Approximate values from a learned model for materials that may not exist.

formula; symmetry; system; functional; remark; result
hafnium palladium germanide (HfPdGe); Pnma, no. 62; -; ML-r²SCAN; -; estimated energy gap 0.0 eV
PbWO4 (101) (scheelite type)/Pt (111) interface; -; -; ML-r2SCAN+rVV10; this method failed a lab check; ideal work of separation 0.7 J/m²
zirconium arsenide (Zr2As); Cmcm, no. 63; (001) facet; ML-GGA-PBEsol; -; E_vac − EF 3.8 eV
In0.625Al0.0625Ga0.3125As/InxAl1−xP (x = 0.75) heterojunction on a (001) GaAs substrate; -; -; ML-HSE06+SOC; this method failed a lab check; conduction band offset Ec(In0.75Al0.25P) − Ec(In0.625Al0.0625Ga0.3125As) 0.6 eV
Sr3GeO5; I4cm, no. 108; oxygen vacancy defect; ML-r2SCAN with HSE06 band edges; further charges may be stable; (+1/0) CTL above the VBM 4.0 eV
InxGa1−xAs (x = 0.4375)/InxGa1−xAs (x = 0.25) heterojunction on a (001) GaSb substrate; -; -; ML-HSE06+SOC; this method failed a lab check; valence band offset Ev(In0.4375Ga0.5625As) − Ev(In0.25Ga0.75As) -0.1 eV
copper nickel boride (Cu2NiB); Pnma, no. 62; (001) facet; ML-r²SCAN; -; E_vac − EF 4.8 eV
F-terminated diamond (111)–Zr5Si3 interface; -; -; ML-r2SCAN with HSE06 band edges; this method failed a lab check; n-type Schottky barrier height 0.4 eV
Zr-V-Ru compound Zr2V3Ru; P63/mmc, no. 194; (0001) facet; ML-r²SCAN; -; surface energy γ 2.6 J/m²
Gd3YPO; P21/m, no. 11; -; ML-r²SCAN; -; estimated energy gap 0.0 eV
TiO2 (101) (rutile structure)/Cu (001) interface; -; -; ML-r2SCAN+rVV10; this method failed a lab check; ideal work of separation 1.2 J/m²
amorphous Bi36La32Hf32 oxide; -; -; ML-r2SCAN+rVV10; a learned potential made the glass; E 74 GPa